{"compound": "H3TaS4", "space_group": "P-43m", "system": "C replacing S", "method": "ML-HSE06", "remark": "further charges may be stable", "acceptor ionization energy (−1/0) [eV]": 2.15}
{"compound": "AgBO2", "space_group": "Cc", "system": "Be replacing B", "method": "ML-DD-RSH-CAM", "remark": "further charges may be stable", "acceptor ionization energy (−1/0) [eV]": 1.37}
{"compound": "Be23Si3P14", "space_group": "Pm", "system": "Ge replacing P", "method": "ML-r2SCAN with HSE06 band edges", "remark": "further charges may be stable", "acceptor ionization energy (−1/0) [eV]": 0.01}
{"compound": "BaCu2Se2", "space_group": "Pnma", "system": "H interstitial", "method": "ML-r2SCAN with HSE06 band edges", "remark": "further charges may be stable", "acceptor ionization energy (−1/0) [eV]": 0.76}
{"compound": "W2MoSe6", "space_group": "P-6m2", "system": "F replacing Se", "method": "ML-r2SCAN+rVV10 with HSE06 band edges", "remark": "further charges may be stable", "acceptor ionization energy (−1/0) [eV]": 1.47}
{"compound": "SrCa5O6", "space_group": "C2/m", "system": "Li on Ca's site", "method": "ML-r2SCAN with HSE06 band edges", "remark": "further charges may be stable", "acceptor ionization energy (−1/0) [eV]": 0.90}
{"compound": "PbTh3O8", "space_group": "I-43m", "system": "O vacancy", "method": "ML-r2SCAN with HSE06 band edges", "remark": "further charges may be stable", "acceptor ionization energy (−1/0) [eV]": 2.58}
{"compound": "MgHgSn2As4", "space_group": "I-4", "system": "Pt replacing Mg", "method": "ML-DD-RSH-CAM", "remark": "further charges may be stable", "acceptor ionization energy (−1/0) [eV]": 0.61}
{"compound": "Al3O4(OH)", "space_group": "P-1", "system": "vacancy on the O sublattice", "method": "ML-r2SCAN with HSE06 band edges", "remark": "further charges may be stable", "acceptor ionization energy (−1/0) [eV]": 6.85}
{"compound": "Na2FeMnO4", "space_group": "P-3m1", "system": "Na on Fe's site", "method": "ML-HSE06", "remark": "further charges may be stable", "acceptor ionization energy (−1/0) [eV]": 0.32}
{"compound": "Ca6SnO8", "space_group": "Fm-3m", "system": "N on O's site", "method": "ML-r2SCAN with HSE06 band edges", "remark": "further charges may be stable", "acceptor ionization energy (−1/0) [eV]": 2.55}
{"compound": "La2Si2O7", "space_group": "C2/m", "system": "Ti replacing La", "method": "ML-HSE06", "remark": "further charges may be stable", "acceptor ionization energy (−1/0) [eV]": 5.39}
{"compound": "KBePO4", "space_group": "Pna2_1", "system": "N replacing O", "method": "ML-HSE06", "remark": "further charges may be stable", "acceptor ionization energy (−1/0) [eV]": 3.09}
{"compound": "MgSiAsP", "space_group": "Cc", "system": "As vacancy", "method": "ML-HSE06", "remark": "further charges may be stable", "acceptor ionization energy (−1/0) [eV]": 1.19}
{"compound": "In2S3", "space_group": "Pbcn", "system": "vacancy on the S sublattice", "method": "ML-DD-RSH-CAM", "remark": "further charges may be stable", "acceptor ionization energy (−1/0) [eV]": 1.94}
{"compound": "SiC", "space_group": "P6_3mc", "system": "Al replacing Si", "method": "ML-r²SCAN", "remark": "further charges may be stable", "acceptor ionization energy (−1/0) [eV]": 0.31}